ML-r2SCAN predicts that cubic MnNiPtAl (F-43m, cubic) has an electrical resistivity at 300 K of 9.7 micro-ohm cm.
ML-r2SCAN+rVV10 gives amorphous Zn48K33Hf19 oxide (remark: a learned potential made the glass) a ΔE_form of -2.22 eV/atom.
an ML model of a learned potential gives non-crystalline aluminum silicon oxynitride (Al0.65Si0.35O1.529N0.098) a density of 2.70 g/cc.
ML-r2SCAN predicts that wurtzite-stannite Cu2HgSiS4(230) surface has a specific surface energy of 0.29 J m-2.
ML-HSE06 + spin-orbit coupling predicts that the junction between Ga0.6875Al0.3125As and Ga0.75In0.25P, pseudomorphic on GaAs0.9375Sb0.0625(001) (remark: this method failed a lab check) has a ΔE_c (second layer relative to the first layer) of 0.00 eV.
ML-r2SCAN+rVV10 predicts that a molybdenum(100) contact to 1L gallium selenide has an unrelaxed W_sep of 4.06 J m-2.
ML-r2SCAN+rVV10 with HSE06 band edges gives P42/nmc ZrO2(101) on Pm-3m CaTiO3(110), fit 3 a ΔE_v (film relative to the substrate) of -0.39 eV.
ML-r2SCAN gives YCu5/indium arsenide (110) an interfacial energy per unit area (γ_int) of 0.15 J m-2.
ML-r2SCAN gives orthorhombic YMgScS4 (Imma, orthorhombic) a high-frequency dielectric constant ε_∞ (r2SCAN) of 5.37.
ML-r2SCAN+rVV10 gives non-crystalline Sn0.57In0.22P0.21Ox (remark: a learned potential made the glass) a modulus of elasticity in tension of 100 GPa.
ML-r2SCAN+rVV10 with HSE06 band edges predicts that the zinc oxide (11−20)–nickel monoaluminide (110) interface has a barrier height Φ_Bn of -0.07 eV.
ML-r2SCAN+rVV10, quasi-harmonic to first order predicts that MgSiAs2 (I4/mmm) has a mean linear thermal expansion coefficient at 300 K from r2SCAN of 7.3 10⁻⁶/K.
ML-r2SCAN gives non-crystalline lanthanum zirconium oxynitride (La0.68Zr0.32O1.515N0.097) (remark: a learned potential made the glass) a DC dielectric constant of 25.9.
ML-r2SCAN predicts that orthorhombic YSc4Zr(100) surface (Amm2, orthorhombic) has a specific surface energy of 1.20 J m-2.
ML-r2SCAN predicts that rhombohedral Sn3As4 (R-3m, rhombohedral) has an E_form of 0.00 eV/atom.
ML-RPBE predicts that the (111) surface of TiNb2AuN (P4/mmm) has a DFT-RPBE adsorption energy E_ads of H of -0.86 eV.